triclinic RbAu(SO4)2 (space group #2) was studied in ML-DFT-r2SCAN, where its Fröhlich polaron coupling constant for holes equals 8.4.
Within ML-DFT-r2SCAN, Y12CoGe3 (space group Pm-3m) is found to have a largest phonon band gap of 1 cm^-1.
Within ML-DFT-r2SCAN, ScCoPdSi2 (space group Pm) is found to have an ωp,max of 3.64 eV.
hexagonal Sr3TcH7 (space group #194) was studied in ML-DFT-r2SCAN, where its predicted smallest valence-to-conduction band separation at the same k-point equals 1.59 eV.
RbLi2Zr6Te15 (space group Cm) was studied in ML-r²SCAN+rVV10, where its DOS at the Fermi level equals 0.249 per eV per atom.
trigonal SrAg2S2 (space group #164) was studied in ML-DFT-r2SCAN, where its electronic polarisability equals 17.1 Å³ per formula unit.
tetragonal PrY7V8O32 (space group #82) (at a temperature of 300 K) was studied in ML-DFT-r2SCAN, where its percent 4-phonon contribution to τ⁻¹ of heat-carrying phonons equals 5.44.
monoclinic InSnF5 (space group #5) was studied in ML-r²SCAN+rVV10, where its magnetic moment per atom equals 0.000 μ_B/atom.